Machine-learning estimates for possibly hypothetical materials (not calculations):

ML-DFT (r2SCAN) run on TbBe12Fe2SiB8 in F-43m finished: resistivity at 300 K = 44.7 μΩ cm
ML-DFT-PBEsol run on Ti5Zn4 in I4/m finished: resistivity at 300 K = 89 μΩ cm
ML-DFT (r2SCAN) run on PdCu2Ag in Pmna finished: resistivity at 300 K = 2.40 μΩ cm
ML-DFT (r2SCAN) run on YNi4As2 in P4_2/mnm finished: resistivity at 300 K = 37.7 μΩ cm
ML-DFT (r2SCAN) run on Ca3SnBiTe3 in I4/mmm finished: resistivity at 300 K = 31.8 μΩ cm
ML-DFT (r2SCAN) run on VRuIr2 in Ama2 finished: resistivity at 300 K = 23.3 μΩ cm
ML-DFT-PBEsol run on CaCo2P2 in I4/mmm finished: resistivity at 300 K = 18.9 μΩ cm
ML-DFT (r2SCAN) run on SrGa2 in Fd-3m finished: resistivity at 300 K = 24.7 μΩ cm
ML-DFT (r2SCAN) run on Hf3C2Ru in P3m1 finished: resistivity at 300 K = 27.5 μΩ cm
ML-DFT (r2SCAN) run on YFe4Si2NiRh5 in I4/mmm finished: resistivity at 300 K = 26.8 μΩ cm
ML-DFT (r2SCAN) run on ZnIn6Si2 in C2/m finished: resistivity at 300 K = 25.4 μΩ cm
ML-DFT (r2SCAN) run on LiCaZr4N6 in I-43m finished: resistivity at 300 K = 53 μΩ cm
ML-DFT (r2SCAN) run on VCr2B2 in P4/mbm finished: resistivity at 300 K = 23.4 μΩ cm
ML-DFT (r2SCAN) run on La3Y3In2S2 in Pmm2 finished: resistivity at 300 K = 99 μΩ cm
ML-DFT (r2SCAN) run on TcIrAl3 in I4mm finished: resistivity at 300 K = 14.1 μΩ cm
ML-DFT (r2SCAN) run on Ni3GeSi5 in R-3m finished: resistivity at 300 K = 10.5 μΩ cm